Learned estimates of DFT results for real and hypothetical materials.

[ML-r²SCAN] amorphous iron-nickel-boron alloy (79 at.% Fe, 13 at.% Ni and 8 at.% B) (remark: a learned potential made the glass): volumetric mass density = 7.68 g/cm³
[ML-r²SCAN] Nd9Er2Mg3In6 (I4mm), (211) surface: surface energy per unit area = 1.04 J/m²
[ML-r²SCAN] Fe2AsP3 (Pm): high-frequency relative permittivity = 19.2
[ML-r2SCAN+rVV10 with HSE06 band edges] Ta(110)/MoSi2N4 monolayer junction (remark: this method failed a lab check): electron Schottky barrier = 0.61 eV
[ML-r2SCAN with HSE06 band edges] Ba2ZrO4 (I4/mmm), Al_Zr defect, under the most favorable growth conditions for the defect (remark: further charges may be stable): ΔH_f (E_F = E_VBM + E_g/2) = 0.10 eV
[ML-HSE06 + SOC] In0.375Al0.25Ga0.375As0.1875Sb0.8125/GaSb interface, pseudomorphic on GaSb(001) (remark: this method failed a lab check): band offset CBM(second layer) − CBM(first layer) = 0.07 eV
[ML-r²SCAN] InGa3(BO3)4 (C2/c), (021) surface, from the bulk band edges: ionization energy = 8.23 eV
[ML-r2SCAN+rVV10 with HSE06 band edges] Au(001) on ZnWO4(010) (wolframite type): electron Schottky barrier = 1.16 eV